However they are worded, all statements below give machine-learned estimates of the named method's results, not calculations or measurements. Some random noise has been added.

Note that the ML-estimated r2SCAN segregation energy (dopant energy at the best interface site minus that inside the semiconductor) for P occupying one Ge site at the VSi2/Ge(111) interface (remark: an idealized interface) is -1.3 eV.
Using ML-estimated r2SCAN, we find that the interfacial dopant segregation energy for VGe2 on Si(111) with a single W interstitial at the interface (remark: an idealized interface) is -1.99 eV.
We report the ML-estimated r2SCAN segregation energy (minimum dopant energy over interface sites minus its energy within the semiconductor) for one In atom in place of a host Si atom at the junction of Sb (arsenic type) and Si(111) (remark: an idealized interface) as -1.2 eV.
What does ML-estimated r2SCAN give for the best-site segregation energy of amorphous Sc0.6La0.4O1.5 on Si(001) with a single Ni interstitial at the interface (remark: an idealized interface; a learned potential made the glass)? -0.11 eV.
The entry for a substitutional Zn atom at the interface of SiGe(110) with an overlayer of Y3Si5 (remark: an idealized interface) records the ML-estimated r2SCAN segregation energy per dopant atom as -0.8 eV.
The table lists the ML-estimated r2SCAN segregation energy (energy change on moving the dopant from inside the semiconductor to its most stable interface site) for a single S atom replacing Si at the interface of Si(111) with an overlayer of Ga (remark: an idealized interface) as -2.50 eV.
If you need the energy of segregation (dopant at the optimal interface site minus dopant in the semiconductor) for one Mg atom in place of a host Ge atom at an interface site in the MoAl5/Ge(111) stack (remark: an idealized interface), ML-estimated r2SCAN gives -1.77 eV.
The short answer is that the ML-estimated r2SCAN interfacial segregation energy for interstitial Li at the boundary between Ge(001) and a film of Y3Si5 (remark: an idealized interface) is -0.7 eV.
